Read every value below as a machine-learned estimate of what the stated method would give, not as a calculation or measurement. Some random noise has been added.

Property: neutral-pair binding energy (positive when the pair is more stable than its separate neutral parts); system: the nearest-neighbour configuration of an extra Mo atom between lattice sites and a single Zn atom replacing Si in Si2N2O (Cmc21); ML-HSE06 value: 5.9 eV.
Turning to the Zn interstitial where V3Si meets Ge(110) (remark: an idealized interface), the ML-r2SCAN solute segregation energy (energy with the dopant at its preferred interface site less that with it in the semiconductor) amounts to -2.5 eV.
Turning to Cr(110) deposited over Cr at 3.0 atoms per nm² on N-ended Ti3AlN(001) (antiperovskite structure) (remark: not checked against measurements), the ML-r2SCAN relaxed separation energy per unit area amounts to 3.82 J/m².
In this work, the work of separation (relaxed separated slabs minus the joined interface, per unit area, with the impurity on its preferred side) for the V(110)/K-ended cubic perovskite-type KMgF3(001) junction incorporating an amount of F equivalent to 1/4 ML (remark: this method failed a lab check: a work of adhesion's change between two substrates) at the ML-r2SCAN+rVV10 level is 0.3 J/m².
For one P atom in place of a host Si atom placed at the Sc-on-SiGe(110) interface (remark: an idealized interface), the segregation energy at the ML-r2SCAN level of theory is -1.8 eV.
Within ML-HSE06, the binding energy (neutral pair relative to its separate neutral parts, positive if bound) for SiC (F-43m) with Ag at a site normally held by Si sitting right next to substitutional Li on the Si site comes to 0.4 eV.
Result for an overlayer of V(110) on X1 oxyorthosilicate-type La2SiO5(-101) with 12.4 atoms of B per square nanometre at the buried interface (remark: this method failed a lab check: a work of adhesion's change between two substrates), ML-r2SCAN+rVV10 level, relaxed separation work: 1.10 J/m².
The entry for the 1NN complex of one Ni atom in place of a host Si atom with the W_i defect in Si (Fd-3m) records the ML-HSE06 defect binding energy (pair and separate parts all uncharged, positive means bound) as 2.2 eV.
Checked the ML-HSE06 defect-pair binding energy for the B_Ga substitutional defect and the As monovacancy side by side in InGaAs2 (remark: all defects neutral) and got 0.5 eV.
Q: What is the ML-HSE06 defect binding energy (pair and separate parts all uncharged, positive means bound) for a substitutional Y atom and a single Hf atom replacing Ge on neighbouring sites in Ge? A: 2.2 eV.
